# Predictions of a model fitted to DFT for real and hypothetical materials (not calculations)

* Sr-doped Rh at 750 K: ML-r2SCAN grain boundary segregation free energy -1.82 eV
* N-doped Cu at 450 K: ML-r2SCAN grain boundary segregation free energy -0.66 eV
* Br in Ni at 650 K: ML-r2SCAN grain boundary segregation free energy -1.26 eV
* Ru-doped Ti at 600 K: ML-r2SCAN grain boundary segregation free energy -0.54 eV
* Se-doped Rh at 650 K: ML-r2SCAN grain boundary segregation free energy -1.10 eV
* Nb-doped Ni at 700 K: ML-r2SCAN grain boundary segregation free energy -0.61 eV
* Sn in Ta at 600 K: ML-r2SCAN grain boundary segregation free energy -0.44 eV
* Bi-doped Rh at 800 K: ML-r2SCAN grain boundary segregation free energy -0.91 eV
* Se-doped Au at 700 K: ML-r2SCAN grain boundary segregation free energy -0.46 eV
* Y-doped Al at 850 K: ML-r2SCAN grain boundary segregation free energy -0.90 eV
* Hf in Cu at 850 K: ML-r2SCAN grain boundary segregation free energy -0.82 eV
* La-doped Co at 400 K: ML-r2SCAN grain boundary segregation free energy -1.97 eV
* Zr-doped Ag at 650 K: ML-r2SCAN grain boundary segregation free energy -0.14 eV
* Te in Cu at 550 K: ML-r2SCAN grain boundary segregation free energy -0.95 eV
* Se-doped Co at 700 K: ML-r2SCAN grain boundary segregation free energy -0.77 eV
* Ge-doped Co at 750 K: ML-r2SCAN grain boundary segregation free energy -0.32 eV